Machine-learning estimates, not calculations

ML-HSE06 run on rhombohedral LaAlO3, Ag on Al's site next to Fe on Al's site (remark: shallow levels aren't counted) finished: position of the -1/-2 level above the VBM = 1.63 eV
ML-estimated HSE06 run on bixbyite In2O3, Si on the In site beside an O_In substitution (remark: shallow levels aren't counted) finished: +2/+1 thermodynamic level (from VBM) = 1.92 eV
estimated HSE06 run on wurtzite BeO, Zn_Be-Zn_Be complex finished: fixed-charge binding energy (q = -4) = -0.98 eV
ML-estimated HSE06 run on hexagonal GeO2, one Mn atom in an interstitial position in the first coordination shell of Ga occupying one Ge site finished: pair binding energy at total charge -1 = 0.46 eV
ML-predicted HSE06 run on zinc-blende InP, Al atom occupying an In site next to Si substituting for P finished: binding energy with the Fermi level at the valence band's top = 0.06 eV
ML-estimated HSE06 run on monoclinic HfO2, Nb_Hf-Zr_Hf pair finished: E_B (neutral) = 0 eV
surrogate HSE06 run on rutile TiO2, complex of an empty Ti lattice site and S on the O sublattice at nearest-neighbour separation (remark: shallow levels aren't counted) finished: +2/0 level, VBM-referenced = 1.66 eV
ML-HSE06 run on sphalerite (ZnS), zinc at a sulfur site next to a manganese interstitial (remark: shallow levels aren't counted) finished: energy of the +1/0 transition above the valence band top = 2.35 eV
ML-HSE06 run on wurtzite AlN, Br on N's site next to a vacancy of N (remark: shallow levels aren't counted) finished: transition level above valence band (+5/+3) = 0.21 eV
ML-HSE06 run on wurtzite GaN, Fe on Ga's site next to Zr on Ga's site finished: binding energy for all-neutral constituents = 1.15 eV
ML-r2SCAN run on 4H-SiC, Mn(i), q = +1 finished: rate-limiting migration barrier = 2.86 eV
estimated HSE06 run on SnO (space group P4/nmm), Pd on interstitial sites carrying total charge +2, tetragonal finished: diffusion barrier = 0.83 eV